Rough figures, taken from calculations and perturbed at random.

For Cu Σ11(113) GB + V_Cu (tight site, 2× cell), the approximate HSE06 (Ansatz, on a learned potential's structure, coarse mesh) segregation energy normalized by the number of defects is -0.4 eV.
The approximate PBE0 value of the pair binding energy for (Mg_Zr-Nb_Zr)[2-] from Mg_Zr[2-] + Nb_Zr[0] (positive means attraction) for a Mg dopant on a Zr site neighboring a Nb dopant on a Zr site in monoclinic ZrO2 is -0.01 eV.
With approximate HSE06, the E_seg (relative to bulk Al0.5Ga0.5As) for Se in place of As at the interface of Al0.5Ga0.5As on GaAs(001) (1.56×10¹⁴ per cm²) is 0.1 eV.
Here the E_v(In2Se3-oct) - E_v(WSeS) for 1L-WSeS/1L-In2Se3-oct (remark: this method failed a lab check: barrier for holes) is given by approximate r2SCAN+rVV10 with HSE06 band edges as about -0.9 eV.
The predicted pair binding energy for (Ti_Ga-V_Ga)[+] from Ti_Ga[+] + V_Ga[0] (positive means attraction) for a Ti dopant on a Ga site neighboring a Ga vacancy in β-Ga2O3 (remark: v_Ga can rearrange into a lower defect), using approximate r2SCAN, is 0.3 eV.
According to approximate r2SCAN (Ansatz, on a learned potential's structure, mesh ang: 32), the segregation energy normalized by the number of defects for the W Σ19(116) GB with Cl substituting for W at the open site equals about -3.1 eV.
The table lists the approximate r2SCAN upper bound to the energy barrier for migration in three dimensions for vacancy-assisted diffusion of substitutional Al on La sites in hexagonal La2O3 (triply negative) (remark: The lowest form's or the saddle's largest moves, in the smaller cell and then in HSE06, add up to over 0.8 Å, so HSE06's value is less sure) as 2.20 eV.
If approximate r2SCAN with HSE06 band edges is used for Ba on Cd2SeTe(001) (remark: this method failed a lab check: a barrier's change between two contacts on one III–V crystal; this method failed a lab check: a barrier's change between two nitrides or other such compounds on Si or Ge), the resulting barrier height Φ_Bn is -0.5 eV.
The approximate r2SCAN+rVV10 with HSE06 band edges value of the E_c(Cu3PSe4) - E_c(InSb) for Cu3PSe4 (110) on top of InSb (100) is about 0.39 eV.
The table lists the approximate r2SCAN+rVV10 with HSE06 band edges E_v(WSSe) - E_v(HfS3) for 1L-HfS3/1L-WSSe (remark: this method failed a lab check: barrier for holes) as 1.3 eV.
Approximate PBE0 puts the pair binding energy for (Be_Ga-In_Ga)[0] from Be_Ga[0] + In_Ga[0] (positive means attraction) for a Be dopant on a Ga site neighboring an In dopant on a Ga site in monoclinic Ga2O3 at about 0.25 eV.
The approximate HSE06 prediction for the energy on the Ge site in the first atomic layer of Si0.5Ge0.5 relative to the main interface site of antimony substituted for germanium or silicon at the interface of Si0.5Ge0.5 grown on Si(110) (1.19×10¹⁴/cm²) (remark: the alloy is an ordered stand-in) is 0.0 eV.
The interface separation energy that approximate r2SCAN+rVV10 assigns to the Pt (111)/As2Te3 (100) interface (remark: this method failed a lab check: work of separation) is 1.81 J m⁻².
Next is vacancy-assisted diffusion of substitutional Ti on In sites in bixbyite In2O3 (doubly negative) (remark: The lowest form's or the saddle's largest moves, in the smaller cell and then in HSE06, add up to over 0.8 Å, so HSE06's value is less sure), where approximate r2SCAN puts the three-dimensional migration energy at about 2.8 eV.
Using approximate HSE06, we find that the pair binding energy for neutral defects (positive means attraction) for an oxygen divacancy in monoclinic HfO2 is 0.12 eV.
For the pair binding energy for Fermi level at the valence band maximum (positive means attraction) for a N dopant on an O site neighboring a N dopant on an O site in α-SnO (#129), the approximate HSE06 value is about -0.46 eV.
